Learned estimates of DFT results for known or invented materials (not calculations):

[ML-r²SCAN] CaY₉ZrBi₂B₉O₃₃ in C2, #5: shear modulus = 61 GPa
[ML-r2SCAN+rVV10] RbTlIn₂O₄ in I422, #97: bulk modulus K = 65 GPa